Surrogate-model predictions

Task: estimate the ML-DFT-HSE06 result for the nickel-cobalt pair (Ni_{W}–Coᵢ) in 2H-WS₂ in P6₃/mmc (remark: shallow levels aren't counted).
Answer: ε(2-/1-) − Ev 1.29 eV

Q: What does estimated DFT-HSE06 give for the copper-vacancy pair (Cu_{Al}–Vac_{O}) in α-Al₂O₃ in R3̄c?
A: The pairing energy (positive if bound) for Fermi level at the valence band maximum is 0.21 eV.

Q: What does ML-DFT-HSE06 give for the zirconium-sodium pair (Zr_{Ga}–Naᵢ) in wurtzite GaN in P6₃mc?
A: The pairing energy (positive if bound) for Fermi level at the conduction band minimum is -0.36 eV.

Q: What does ML-estimated DFT-HSE06 give for C on Zn's site next to Te on O's site in wurtzite ZnO in P63mc?
A: The pairing energy (positive if bound) for C_{Zn}⁰ + Te_{O}⁰ → (C_{Zn}–Te_{O})⁰ is 1.52 eV.